A fitted model's guesses for possibly hypothetical materials

Compound	Symmetry	System	Method	Remark	Result
Pd(001) coating on lithiophosphate-structured Li3PO4(110)	-	-	ML-r²SCAN+rVV10 with HSE06 band edges	-	ΦBn 5.02 eV
Al0.5Ga0.5As0.5625P0.4375/GaAsP (12.5% P) interface, (110) orientation, at the in-plane lattice constant of AlAs0.99Sb0.01	-	-	ML-HSE06+SOC	this method failed a lab check	valence band lineup (Al0.5Ga0.5As0.5625P0.4375 measured from GaAs0.875P0.125) -0.39 eV
intermetallic SrAu5	P6/mmm	-	ML-r²SCAN	without LO-TO splitting	top zone-centre optical mode 169 cm⁻¹
GeTaO4	P212121	(011) facet	ML-r²SCAN	-	ionisation energy 6.85 eV
ScAlIn2O6	P63/mmc	O migration by the vacancy mechanism, charge: -2, path: the easiest	ML-r²SCAN on a learned potential's paths	-	migration energy ΔEm 1.11 eV
In8Cd2BeMgGe4N16	P4/nmm	-	ML-r²SCANh	-	static dielectric constant 15.4
Sr3Au on amorphous ZrO2	-	-	ML-r²SCAN	a learned potential made the glass	work of separation W_sep without relaxation 2.65 J m⁻²
In2Ge2O7(010) (C2/m)/Lu2O3(100) (Ia-3) interface	-	-	ML-r²SCAN+rVV10 with HSE06 band edges	-	valence band lineup (In2Ge2O7 measured from Lu2O3) -0.90 eV
RhTe2–1L-ZrNCl interface	-	-	ML-r²SCAN+rVV10	-	ideal work of separation (unrelaxed) 0.22 J m⁻²
intermetallic Au3GaAl2	C2/m	-	ML-r²SCAN	-	bulk modulus B 110 GPa
manganese silicide (Mn3Si4)	I4/mmm	-	ML-r²SCAN	-	Drude plasma frequency 3.01 eV
La2HfTaO6	P21/c	(11-2) surface	ML-r²SCAN	-	ionisation energy 3.06 eV
δ-Mn2GeO4	-	(111) facet, from the bulk band edges	ML-HSE	-	ionisation energy 5.23 eV
amorphous Ni-B-P (23 at.% B and 15 at.% P, balance Ni)	-	-	ML-r²SCAN	a learned potential made the glass; the modulus is about 15% above a fully relaxed glass's	tensile modulus 144 GPa
RhPb/ZnO(10-10) metal-semiconductor junction	-	-	ML-r²SCAN with HSE06 band edges	this method failed a lab check	ΦBn 0.09 eV
KNbO3/SrZr0.25Ti0.75O3 interface, (001) orientation, at the in-plane lattice constant of La0.5Bi0.5Al0.25In0.75O3	-	-	an ML model of a dielectric-dependent hybrid+SOC	this method failed a lab check	valence band lineup (KNbO3 measured from SrZr0.25Ti0.75O3) 0.11 eV
As2GaO5(OH) bilayer	-	-	ML-r²SCAN+rVV10	this method failed a lab check	work of separation 0.286 J m⁻²
amorphous W49In31Ga13Al7 oxide	-	-	ML-r²SCAN+rVV10	a learned potential made the glass	tensile modulus 56 GPa
KMgScTe9S3	Pc	(010) surface, from the bulk band edges	ML-HSE	-	ionisation energy 5.07 eV
BaMoTa2O8	P21/c	-	ML-r²SCAN+U	-	bulk modulus B 107 GPa
rubidium nickel platinum sulfide (Rb2NiPt2S4)	Fmmm	-	ML-r²SCAN+rVV10	-	mh 2.17 m_e
calcium ruthenium iridium boride (Ca2Ru3Ir2B4)	Pc	-	ML-r²SCAN	-	heat of formation -0.50 eV/atom
copper cobalt oxide (CuCo2O4)	Cm	(11-1) facet	ML-RPBE	-	oxygen adsorption energy calculated with the RPBE functional 2.35 eV
Ac5P4O	I4	-	ML-r²SCAN+rVV10	-	predicted band gap 0.00 eV
SnO2(101) (P42/mnm)/Mg3BN3(10-10) (P63/mmc) interface, fit 2	-	-	ML-r²SCAN+rVV10 with HSE06 band edges	-	valence band lineup (SnO2 measured from Mg3BN3) -2.20 eV
Cu(001) coating on Mg-terminated aluminium diboride-structured MgB2(0001)	-	-	ML-r²SCAN+rVV10	this method failed a lab check	work of separation 2.91 J m⁻²
lithium molybdenum oxide (Li10Mo8O29)	Fmm2	-	ML-HSE	-	predicted band gap 4.85 eV
amorphous Zr0.9Ta0.1O2.05 on monolayer MoS2	-	-	ML-r²SCAN with hybrid band edges	a learned potential made the glass; this method failed a lab check	conduction band lineup (Zr0.9Ta0.1O2.05 measured from MoS2) 1.75 eV
ZnSeTe (31.25% Te)/ZnSTe (50% Te) interface, (001) orientation, at the in-plane lattice constant of Si	-	-	ML-HSE06+SOC	this method failed a lab check	valence band lineup (ZnSe0.6875Te0.3125 measured from ZnS0.5Te0.5) 0.06 eV
calcium magnesium zinc fluoride (CaMg2ZnF8)	Cmmm	at 300 kelvin	ML-r²SCAN	-	monoisotopic lattice thermal conductivity 6.1 W/(m·K)
amorphous GeAsTe (atomic ratio Ge:As:Te = 16:35:49)	-	-	ML-r²SCAN+rVV10	a learned potential made the glass	tensile modulus 21.4 GPa
Ca2CuGa3	Fmmm	-	ML-r²SCAN	-	predicted band gap 0.00 eV